Estimates, from a fitted model

Columns: ML-estimated lattice constant a [Å]; ML-estimated enthalpy of formation ΔH_f [eV/at.]; ML-estimated Debye temperature [K]; ML-estimated atomic volume Ω [Å³ per atom]
CuHfPSi [P4/nmm, no. 129], 3.556 -0.72 433 15.10
VOs0.819Fe0.081Sb [F-43m, no. 216], 6.59 -0.22 270 17.99
B2ReRh5Sc2 [P4/mbm, no. 127], 9.59 -0.74 385 13.27
Hg4I3P2 [Pa-3, no. 205], 9.71 -0.21 114 29.7
Rb0.75Cs0.25F [Fm-3m, no. 225], 6.41 -2.87 209 23.7
BrH5O3Sr [P4/nmm, no. 129], 6.35 -1.55 314 11.66
MnCo0.16Cu0.84Sb [F-43m], 6.46 -0.15 267 18.53
HfCuSb [Fd-3m], 4.868 -0.46 275 18.39
NaTa6NCl18 [P63/m], 11.19 -1.52 184 23.0
Mo4.7Re0.3Si3 [I4/mcm, no. 140], 10.13 -0.38 528 14.17
Sr3FeC0.9I0.1O7 [I4/mmm, no. 139], 5.275 -2.57 401 13.27
LaZn0.25CuAs2 [I4/mmm, no. 139], 4.321 -0.88 285 20.8
AsPPd5 [Fd-3m, no. 227], 8.48 -0.48 234 14.83
InPdPr [P-62m, no. 189], 7.72 -0.84 200 23.0
Li0.78Mn0.9Zn0.1O2 [R-3m, no. 166], 5.705 -2.10 560 9.52
Cu0.04Cs1.96TeBr6 [Fm-3m, no. 225], 11.36 -1.20 119 36.1